These calculated values have been blurred a little, so none is exact

* Ge [Fd-3m], Ge-site Si with an adjacent Ge vacancy with charge -2, diamond-cubic, unpaired electrons: 2: approximate HSE06 (remark: The lowest form has the vacancy as far from the guest as the definition allows, so they may repel, and be kept together only by the definition; At the lowest form or the saddle a carrier is only weakly bound, and spreads over much of the supercell; If the spin changes on the way, to 0 unpaired electrons, the barrier in r2SCAN could be as low as 0.39 eV; If the spin changes on the way, to 0 unpaired electrons, the barrier in HSE06 could be as low as 0.41 eV) migration energy (in all three dimensions) 0.63 eV
* zinc-blende CdTe, Be substituting Cd and migrating via a Cd vacancy [-2]: approximate r2SCAN (remark: The lowest form's or the saddle's largest moves, in the smaller cell and then in HSE06, add up to over 0.8 Å, so HSE06's value is less sure) activation energy for migration (in all three dimensions) 1.04 eV
* WSe2 [P63/mmc], mobile interstitial Al carrying total charge +1, bulk 2H: approximate HSE06 kinetic barrier to long-range diffusion (within the (0 0 1) plane) 1.45 eV
* GaP [F-43m], Mg migration by the interstitial mechanism, zinc-blende, charge +2: approximate HSE06 migration barrier (in all three dimensions) 1.4 eV
* fcc Rh, Zr_Rh bound to a nearest-neighbour Rh vacancy: approximate r2SCAN diffusion barrier (in all three dimensions) 2.07 eV
* ZnS [F-43m], migration of interstitial Pd, zinc-blende, charge 0: approximate HSE06 long-range migration barrier (in all three dimensions) 0.39 eV
* Pt [Fm-3m], Cr migration by the vacancy mechanism, fcc, on Pt's site, paired with a vacancy of Pt: approximate r2SCAN (remark: In r2SCAN the guest polarises the host, so that the supercell has 14 Bohr magnetons at the lowest form, and 8 at the saddle) migration barrier (in all three dimensions) 1.39 eV
* SnO2 [P42/mnm], Be migration by the interstitial mechanism, rutile, charge +2: approximate r2SCAN migration energy (along [0 0 1]) 0.81 eV
* BN, Sc_B–V_B pair carrying total charge -3, zinc-blende: approximate HSE06 diffusion barrier (in all three dimensions) 4.39 eV
* CaF2 [Fm-3m], Ga_int^+3, fluorite-type: approximate r2SCAN (remark: r2SCAN's barrier changed by -0.60 eV from the smaller supercell to the larger, so it may not be converged in the cell's size) activation energy for migration (in all three dimensions) 1.78 eV
* Si2N2O [Cmc21], migration of interstitial B, orthorhombic, charge -1: approximate r2SCAN diffusion barrier (within the (0 0 1) plane) 3.31 eV
* In2O3, Ag in interstitial configuration in charge state +1, bixbyite: approximate r2SCAN rate-limiting migration barrier (in all three dimensions) 1.66 eV
* C [Fd-3m], migration of interstitial Ga, diamond-cubic, charge +1: approximate r2SCAN migration enthalpy (along [0 1 1]) 3.67 eV
* θ-Al2O3, Fe on interstitial sites carrying total charge +1, unpaired electrons: 3: approximate HSE06 migration barrier (along [0 1 0]) 0.2 eV
* Mo, substitutional Cr on the Mo sublattice diffusing with a Mo vacancy, bcc: approximate r2SCAN migration barrier (in all three dimensions) 1.43 eV
* InGaZnO4 [P2/m], Fe interstitial carrying total charge +3, ordered crystalline, unpaired electrons: 5: approximate r2SCAN energy barrier for diffusion (excluding formation) (along [0 1 0]) 1.75 eV
* ZnO, Sn interstitial [+2], wurtzite: approximate r2SCAN migration barrier (within the (0 0 1) plane) 1.13 eV
* TiO2, Y substituting Ti and migrating via a Ti vacancy in the -5 charge state, anatase: approximate HSE06 (remark: The guest and the vacancy have formal charges of one sign, so they may repel, and be kept together only by the definition) migration barrier (along [0 1 0]) 2.11 eV
* SnO [P4/nmm], antimony migration by the interstitial mechanism, tetragonal, charge -1: approximate r2SCAN migration barrier (within the (0 0 1) plane) 0.33 eV
* Ga2O3 [C2/m], Sb interstitial carrying total charge +5, β-phase: approximate r2SCAN (remark: r2SCAN's barrier changed by +0.42 eV from the smaller supercell to the larger, so it may not be converged in the cell's size; In r2SCAN a form with the displaced host atom further from the guest, or the host further rearranged, lies up to 0.7 eV below the lowest compact form; The r2SCAN search in 90 sites also met a path whose top is at only about 1.3 eV) diffusion barrier (along [0 0 1]) 1.98 eV
* Sc2O3 [Ia-3], Y_Sc + V_Sc complex in the -3 charge state, bixbyite: approximate r2SCAN migration energy (along [1 1 -1]) 2.54 eV
* HfSiO4, N interstitial carrying total charge -3, zircon-type: approximate r2SCAN migration energy (along [0 1 0]) 1.02 eV
* SrTiO3 [I4/mcm], -1 state of mobile interstitial Cl, tetragonal: approximate r2SCAN migration barrier (in all three dimensions) 2.1 eV
* SiC [F-43m], N substituting Si and migrating via a Si vacancy, q = +1, 3C, unpaired electrons: 2: approximate HSE06 (remark: In r2SCAN a form with the empty site further from the guest, or the host further rearranged, lies up to 0.4 eV below the lowest compact form; In r2SCAN the search met a form with two or more host atoms on other elements' sites, 6.0 eV under the path's top; The r2SCAN search in 128 sites also met a path whose top is at only about 4.5 eV) kinetic barrier to long-range diffusion (in all three dimensions) 5.56 eV